These notes report only estimates from a machine-learned model of what the named methods would give, not calculations or measurements. Some random noise has been added.

The entry for an Au–H defect pair (Au_Al–Hᵢ) in rhombohedral LaAlO₃ records the ML-estimated hybrid DFT (HSE06) binding energy (positive if they attract) (between neutral defects) as about 4.8 eV.
The pairing energy (energy released on pairing) for neutral pair from neutral constituents for a complex of a Zr-site vacancy and Ba at the Si position in zircon-type O4SiZr, according to ML-estimated hybrid DFT (HSE06), is 4.6 eV.
If you need the binding energy of the complex (neutral pair from neutral constituents, energy cost of separating the pair) for interstitial vanadium paired with an As-on-O substitution in baddeleyite (zirconium(IV) oxide), ML-estimated hybrid DFT (HSE06) gives 3.4 eV.
The ML-estimated hybrid DFT (HSE06) number for the association energy for neutral defects (positive if bound) of a Cl-on-O substitution complexed with a vanadium-on-Ge substitution in quartz-type GeO2 is 0.99 eV.
